Machine-learning estimates, not calculations

* zinc-blende AlAs, Ag on Al's site next to interstitial O: estimated HSE06 (remark: shallow levels aren't counted) transition level above valence band (+1/0) 0.06 eV
* ceria (CeO2), C at an O site next to Zr replacing a Ce atom: ML-predicted HSE06 (remark: shallow levels aren't counted) ε(0/-1) referenced to the valence band edge 2.75 eV
* wurtzite GaN, complex of a N vacancy and interstitial Cu: estimated HSE06 (remark: shallow levels aren't counted) thermodynamic +3/+2 level above the valence band 0.02 eV
* TiO2, mobile interstitial P in the -1 charge state, anatase: surrogate r2SCAN long-range migration barrier 1.38 eV